Surrogate-model predictions

When monoclinic Ni3Sn4 (100) grown on Chevrel-phase Mo3Te4 (10-11) is calculated with surrogate r2SCAN+rVV10, the work of separation is 1.47 J/m^2.

When hexagonal LiO (0001) grown on orthorhombic Rb2PtS2 (011) is calculated with surrogate r2SCAN+rVV10, the work of separation is 0.8 J/m^2.

When tetragonal NbPd3 (112) grown on orthorhombic Ta3N5 (001) is calculated with surrogate r2SCAN+rVV10 (remark: this method failed a lab check: work of separation), the work of separation is 2.52 J/m^2.

When tetragonal CuAu (110) grown on monoclinic TiO (201) is calculated with surrogate r2SCAN+rVV10, the work of separation is 2.48 J/m^2.

We ran surrogate r2SCAN+rVV10 on cubic KBr (110) grown on tetragonal CaHCl (001) and found that its work of separation is 0.22 J/m^2.

We ran surrogate r2SCAN+rVV10 on Fm-3m TiC(100) on I4/mmm VNi3(001) and found that its work of separation is 4.09 J/m^2.

When orthorhombic LaRh (001) grown on cubic Si (111) is calculated with surrogate r2SCAN+rVV10 (remark: this method failed a lab check: work of separation), the work of separation is 2.71 J/m^2.

We ran surrogate r2SCAN+rVV10 on zircon-type HfSiO4 (101) grown on tetragonal AgGaS2 (110) and found that its work of separation is 0.88 J/m^2.

We ran surrogate r2SCAN+rVV10 on tetragonal TaO2 (110) grown on orthorhombic CrB (010) and found that its work of separation is 3.03 J/m^2.

We ran surrogate r2SCAN+rVV10 on P63/mmc Mo2GaC(0001) on P-3m1 MgO2H2(0001) (remark: this method failed a lab check: work of separation) and found that its work of separation is 0.77 J/m^2.

When rhombohedral Bi3Se4 (0001) grown on hexagonal Ru7B3 (0001) is calculated with surrogate r2SCAN+rVV10, the work of separation is 2.84 J/m^2.

When hexagonal ZrB2 (11-20) grown on trigonal HfTe2 (0001) is calculated with surrogate r2SCAN+rVV10, the work of separation is 1.03 J/m^2.

When I41/amd SrCu2O2(100) on P63mc GaN(10-10) is calculated with surrogate r2SCAN+rVV10, the work of separation is 1.66 J/m^2.

We ran surrogate r2SCAN+rVV10 on orthorhombic Ti9Se2 (100) grown on tetragonal Sr2ZnN2 (110) (remark: this method failed a lab check: work of separation) and found that its work of separation is 2.38 J/m^2.

When orthorhombic Ag3Sn (001) grown on tetragonal Cs2HgO2 (110) is calculated with surrogate r2SCAN+rVV10 (remark: this method failed a lab check: work of separation), the work of separation is 0.63 J/m^2.

We ran surrogate r2SCAN+rVV10 on rhombohedral Pt3Te4 (0001) grown on orthorhombic Ca2Sn (001) (remark: this method failed a lab check: work of separation) and found that its work of separation is 0.91 J/m^2.

We ran surrogate r2SCAN+rVV10 on rhombohedral Ti2O3 (0001) grown on tetragonal HfH2 (101) and found that its work of separation is 1.63 J/m^2.

We ran surrogate r2SCAN+rVV10 on I4/mmm CsAuCl3(112) on F-43m GaSb(110) and found that its work of separation is 0.75 J/m^2.